formula & theory & remark & result \\
\hline
non-crystalline 62.6TiO$_{2}$·34.9SrO·2.6Al$_{2}$O$_{3}$ & ML-r2SCAN+rVV10 & a learned potential made the glass & per-atom formation energy -3.4 eV per atom \\
non-crystalline Sb$_{6}$Te$_{53}$S$_{41}$ & ML-r2SCAN with HSE06's shift & a learned potential made the glass; this method failed a lab check & predicted E$_{Tauc}$ 0.7 eV \\